Estimates, from a fitted model

compound | ML-estimated direct gap [eV]
Si3CuP3 = 1.3
In6GeTe10 = 1.1
CaSO2 = 4.3
LiGa3As2S2 = 2.4
YMnBO4 = 4.0
AgFe0.97V0.03O2 = 1.9
K2Nb4O11 = 4.0
BaSnS3 = 2.0